Machine-learning estimates, not calculations

Fm3̄m NdTe(100) on R3̄m CaUO₄(011̄2) by ML-r²SCAN+rVV10 (remark: this method failed a lab check: work of separation) => work of separation W_sep 1.3 J/m^2
Al₃Sc(111)–LaInO₃(100) (orthorhombic perovskite structure) interface by ML-r²SCAN+rVV10 (remark: this method failed a lab check: a work of adhesion's change between two substrates) => work of separation W_sep 2 J/m^2
Fddd Ag2SO4(001) on R-3m Ba3As2O8(0001) by ML-r²SCAN+rVV10 => work of separation W_sep 0.6 J/m^2
Fm3̄m ScSe(100) on P4/mmm FePt(100) by ML-r²SCAN+rVV10 => work of separation W_sep 2.4 J/m^2